# Output of a DFT surrogate (not simulated directly)

We ran ML-r2SCAN+rVV10 on glassy (In$_2$O$_3$)$_{0.493}$(SiO$_2$)$_{0.418}$(MgO)$_{0.09}$ (remark: a learned potential made the glass) and found that its Young's modulus (Y) is 96 GPa.
We ran ML-r2SCAN+rVV10 on GeS(001) on Na$_2$O(110) (remark: this method failed a lab check) and found that its work of interfacial separation is 0.96 J m⁻².
When Li$_2$CdSnSe$_4$ (Pc, No. 7) is calculated with ML-DFT (r2SCAN), the ion-clamped dielectric constant (r²SCAN) is 5.32.
We ran ML-HSE06+SOC on the AlGaSb (12.5% Al)/InGaSb (6.25% In) heterojunction, (110) orientation, at the in-plane lattice constant of InAs (remark: this method failed a lab check) and found that its band offset CBM(In$_{0.0625}$Ga$_{0.9375}$Sb) − CBM(Al$_{0.125}$Ga$_{0.875}$Sb) is -0.12 eV.
When glassy Ge$_{14}$Se$_{86}$ (at.%) is calculated with ML-r2SCAN+D3 (remark: a learned potential made the glass), the energy of formation per atom is -0.03 eV/atom.
When InP/In0.375Al0.1875Ga0.4375As0.6875P0.3125 on Hg0.25Cd0.75S0.4375Se0.5625(110) is calculated with ML-HSE06+SOC (remark: this method failed a lab check), the band offset CBM(In$_{0.375}$Al$_{0.1875}$Ga$_{0.4375}$As$_{0.6875}$P$_{0.3125}$) − CBM(InP) is -0.05 eV.
We ran ML-r2SCAN+rVV10 on Rb$_6$CaBr$_8$ (P1, No. 1) and found that its effective mass of a hole (m*$_h$) is 10.6 m0.
We ran ML-HSE06+SOC on the InAlP (56.25% In)/AlAsSb (12.5% Sb) heterojunction, (110) orientation, at the in-plane lattice constant of In$_{0.9375}$Ga$_{0.0625}$P (remark: this method failed a lab check) and found that its band offset CBM(AlAs$_{0.875}$Sb$_{0.125}$) − CBM(In$_{0.5625}$Al$_{0.4375}$P) is 0.13 eV.